## CaTeS in P21/c
ML-r²SCAN+rVV10 results
bulk/shear modulus ratio: 1.8

## W4MgSc in F-43m, #216
ML-r2SCAN results
bulk/shear modulus ratio: 2.9

## GaRu8 in I4/mmm, #139
ML-r2SCAN results
bulk/shear modulus ratio: 1.9

## Ba3TeO6 (barium orthotellurate) in R-3, #148
ML-r2SCAN results
bulk/shear modulus ratio: 4.2

## Hf2InS4 in P2/m, #10
ML-r²SCAN+rVV10 results
bulk/shear modulus ratio: 1.5

## Co4Al2Ti5Ta14 in P4_2/mmc, #131
ML-r2SCAN results
bulk/shear modulus ratio: 2.2

## Zn2MnBaGe in P4/mmm, #123
ML-r2SCAN results
bulk/shear modulus ratio: 1.5

## Fe5Co3SiRu in Im-3m, #229
ML-r2SCAN results
bulk/shear modulus ratio: 2.0

## Au3TaTi2 in P2/m, #10
ML-r2SCAN results
bulk/shear modulus ratio: 2.8

## AsF5 (arsenic pentafluoride) in I4/m, #87
ML-r²SCAN+rVV10 results
bulk/shear modulus ratio: 1.6

## Fe4Al4Ca6Ge6H2O31 in P2_1/m, #11
ML-r²SCAN+U results
bulk/shear modulus ratio: 1.9

## HfZr3Ti2N6 in P-6m2
ML-r2SCAN results
bulk/shear modulus ratio: 1.5